| formula | space group | case | functional | result |
|---|---|---|---|---|
| Cl3 Y1 | R$\bar{3}$ | - | ML-r²SCAN+rVV10 | m$_{h}$* 2.68 mₑ |
| BaAg2F8 | C2 | - | ML-r²SCAN | m$_{h}$* 9.5 mₑ |
| Au6 Li1 Rb3 S5 | P31m | - | ML-r²SCAN+rVV10 | m$_{h}$* 2.66 mₑ |
| Am2CuTiO6 | P21/c | - | ML-r²SCAN | m$_{h}$* 6.0 mₑ |
| SrFe2Se3 | Pm | - | ML-r²SCAN+rVV10 | m$_{h}$* 2.47 mₑ |
| F14 Hf2 Pd3 | P$\bar{1}$ | - | ML-r²SCAN | m$_{h}$* 24.7 mₑ |
| Na2MgSiS4 | Pc | - | ML-r²SCAN+rVV10 | m$_{h}$* 2.59 mₑ |
| Ge1 La1 N2 | C2/c | - | ML-r²SCAN | m$_{h}$* 1.58 mₑ |
| I4 Mg1 Sn1 | P2/m | carriers: holes | ML-HSE06 with spin-orbit coupling where it matters, averaged at 300 K | HSE06 mean hole effective mass m$_{h}$* 0.76 mₑ |
| Na1 Np1 Te3 Tl1 | P2$_{1}$/m | - | ML-r²SCAN+rVV10 | m$_{h}$* 1.30 mₑ |
| La2 N6 Pa1 Pu1 | P2$_{1}$/c | - | ML-r²SCAN | m$_{h}$* 1.48 mₑ |
| H6 Na2 Po1 | P$\bar{3}$1m | - | ML-r²SCAN+rVV10 | m$_{h}$* 0.83 mₑ |
| Ba2 O2 Pt1 Sr1 | Pnnm | - | ML-r²SCAN | m$_{h}$* 0.81 mₑ |
| C1 O4 Sc2 | Fm$\bar{3}$m | - | ML-r²SCAN | m$_{h}$* 1.99 mₑ |
| B2 Mn1 O4 | I$\bar{4}$2d | - | ML-r²SCAN | m$_{h}$* 13.0 mₑ |
| Bi4 Mg1 O28 P8 | P1 | - | ML-r²SCAN | m$_{h}$* 7.5 mₑ |
| As2 Mo1 O9 Sr3 | C2 | - | ML-r²SCAN+U | m$_{h}$* 5.2 mₑ |
| ordered Cs$_{2.4}$Rb$_{1.6}$BeAs$_{2}$ | P$\bar{1}$ | - | ML-r²SCAN+rVV10 | m$_{h}$* 5.8 mₑ |
| ordered Cs$_{0.25}$K$_{0.75}$MgF$_{3}$ | Cmcm | - | ML-r²SCAN+rVV10 | m$_{h}$* 10.0 mₑ |
| SrGa4O7 | C2/c | - | ML-r²SCAN | m$_{h}$* 2.61 mₑ |
| Cs1 S4 Si1 Y1 | P2$_{1}$ | - | ML-r²SCAN+rVV10 | m$_{h}$* 1.60 mₑ |
| Zn2Be6Te3Se5 | Pm | - | ML-r²SCAN+rVV10, without spin-orbit coupling, averaged at 300 K, over all directions | ⟨m$_{h}$*⟩ 0.50 mₑ |
| Pb4Zr3TiO12 | Fddd | - | ML-r²SCAN+rVV10 | m$_{h}$* 0.84 mₑ |
| Ir5 O10 Sc1 | P$\bar{1}$ | - | ML-r²SCAN+U | m$_{h}$* 2.10 mₑ |
| Ag1 Ca6 Cl20 Fe2 Rh3 | Cmmm | - | ML-r²SCAN+U+rVV10 | m$_{h}$* 8.9 mₑ |
| Ag1 Li1 S4 Y2 | P2/m | - | ML-r²SCAN+rVV10 | m$_{h}$* 0.77 mₑ |
| B1 Ba4 Mn3 O10 | Amm2 | - | ML-r²SCAN+U | m$_{h}$* 3.8 mₑ |
| Br6 K1 Na1 Pu1 | P$\bar{3}$1c | - | ML-r²SCAN+U+rVV10 | m$_{h}$* 9.3 mₑ |
| H10 N6 O14 Pd1 S2 | C2/c | - | ML-r²SCAN+rVV10 | m$_{h}$* 17.0 mₑ |
| Br9 Gd2 H6 I3 La4 | C2 | - | ML-r²SCAN+rVV10 | m$_{h}$* 3.00 mₑ |
| vacancy-ordered double perovskite Cs$_{2}$TiCl$_{6}$ | - | - | ML-r²SCAN+rVV10 | m$_{h}$* 2.55 mₑ |
| Cs5 I1 O6 | C2/m | - | ML-r²SCAN | m$_{h}$* 7.9 mₑ |